Estimates for ideal, clean interfaces

Q: What does ML-r2SCAN+rVV10 give for LaGa$_2$(0001)/AgAlTe$_2$(110) (remark: this method failed a lab check: work of separation)?
A: The work of separation is 1.75 J/m².

Q: What does ML-r2SCAN+rVV10 give for I4/mcm Mo2B(101) on P6/mmm FeSn(10-10)?
A: The work of separation is 3.27 J/m².

Task: estimate the ML-r2SCAN+rVV10 result for MoSi$_2$(101)/Hf$_3$Ge$_2$(110).
Answer: work of separation 3.64 J/m²

Q: What does ML-r2SCAN+rVV10 give for TiC(100)/OsP$_2$(101) (remark: this method failed a lab check: work of separation)?
A: The work of separation is 2.89 J/m².